The numbers that follow are not calculations or measurements: all are machine-learned estimates of what the specified method would give. Some random noise has been added.

Property: binding energy (cost of moving the two defects far apart, all species neutral); system: the nearest-neighbour pair of one Be atom in place of a host Ge atom and interstitial Ti in GeO2 (P3121); ML-predicted HSE06 value: 6.92 eV.
Checked the ML-predicted HSE06 pairwise binding energy for the nearest-neighbour configuration of an interstitial Ta atom and the In_Al substitutional defect in wurtzite AlN (remark: all defects neutral) and got 0.85 eV.
ML-predicted HSE06 | an extra Cu atom between lattice sites with N occupying one S site as its nearest neighbour in zinc-blende ZnS | neutral-pair binding energy (positive when the pair is more stable than its separate neutral parts) | about 3.2 eV
System: rutile GeO2 with As at a site normally held by Ge sitting right next to Na substituting for Ge (remark: all defects neutral); functional: ML-predicted HSE06; defect-pair binding energy: 3.9 eV.
In the case of the vanadium interstitial in the first coordination shell of the Li_i defect in monoclinic ZrO2, the pair binding energy (neutral charge states, negative if unbound) from ML-predicted HSE06 is about 0.4 eV.
The predicted binding energy for one B atom in an interstitial position paired with interstitial Al at nearest-neighbour distance in zinc-blende GaP (remark: all defects neutral), using ML-predicted HSE06, is 1.8 eV.
According to ML-predicted HSE06, the defect binding energy (pair and separate parts all uncharged, positive means bound) for the Au_i defect and the Te_Sb substitutional defect on neighbouring sites in GaSb (F-43m) equals about 0.53 eV.
Q: What is the ML-predicted HSE06 neutral binding energy (referenced to the two isolated neutral defects, positive if pairing is favoured) for hexagonal La2O3 with Se on the O sublattice sitting right next to an interstitial F atom? A: 0.46 eV.
With ML-predicted HSE06, the defect-pair binding energy (all species neutral, positive for attraction) for the V_Mo defect immediately neighbouring a single Pt adatom in monolayer MoSe2 is 4.81 eV.
Within the ML-predicted HSE06 approximation, the defect-defect binding energy for the Si-on-Al substitution immediately neighbouring the Au interstitial in Al2O3 (R-3c) (remark: all defects neutral) takes the value 4.3 eV.
The predicted pair binding energy (energy of the isolated neutral defects minus that of the neutral pair) for monolayer WS2 with the Li adatom sitting right next to O at a site normally held by S, using ML-predicted HSE06, is 1.1 eV.
Density functional theory with ML-predicted HSE06 puts the binding energy (cost of moving the two defects far apart, all species neutral) for the Cr_i defect and substitutional Cu on the Mo site side by side in bulk 2H-MoS2 at 4.56 eV.
In this work, the pair binding energy (energy of the isolated neutral defects minus that of the neutral pair) for a single Sb vacancy and vanadium at a site normally held by Ga side by side in zinc-blende GaSb at the ML-predicted HSE06 level is 1.5 eV.
For reference, the ML-predicted HSE06 pair stabilization energy (energy saved by combining two neutral defects into a neutral complex) for the nearest-neighbour pair of a single Si atom replacing O and W at a site normally held by Hf in monoclinic HfO2 is 0.06 eV.
